ML-r²SCAN+rVV10 predicts that monoclinic C10H7BF2P2O2 (C2/c, monoclinic) has an estimated band gap of 3.6 eV.
ML-r²SCAN+rVV10 predicts that hexagonal TlGa3Se4 (P6_3mc, hexagonal) has a mean lattice thermal conductivity with one isotope of each element at 300 K by the Boltzmann equation in r2SCAN of 4 W/(m K).